## Sr$_{2}$SbH in P4/nmm, No. 129, (0 0 1) slab
ML-r²SCAN results
E$_{vac}$ − E$_{VBM}$: 3.21 eV

## LiVO3·F2O in P21/m, (100) surface
ML-r2SCAN+rVV10 results
E$_{vac}$ − E$_{VBM}$: 7.54 eV

## NiFeScO$_{4}$ (nickel iron scandium oxide) in P4$_{1}$22, No. 91, (1 1 0) slab
ML-r²SCAN results
E$_{vac}$ − E$_{VBM}$: 4.72 eV

## Zr$_{2}$N$_{2}$Se in Immm, No. 71, (0 1 1) slab
ML-r²SCAN results
E$_{vac}$ − E$_{VBM}$: 5.58 eV

## TiMoCo2Ge2 in P-4m2, (101) surface
ML-r2SCAN+rVV10 results
E$_{vac}$ − E$_{VBM}$: 4.40 eV

## Cu$_{8}$Ga$_{7}$FeO$_{16}$ (copper gallium iron oxide) in C2/m, No. 12, (1 0 1) slab
ML-r²SCAN results
E$_{vac}$ − E$_{VBM}$: 4.62 eV

## BeHfN$_{2}$ (beryllium hafnium nitride) in Pna2$_{1}$, No. 33, (1 1 0) slab
ML-r²SCAN results
E$_{vac}$ − E$_{VBM}$: 4.68 eV

## Y2Te2S in R-3m, (10-14) surface
ML-r2SCAN+rVV10 results
E$_{vac}$ − E$_{VBM}$: 5.11 eV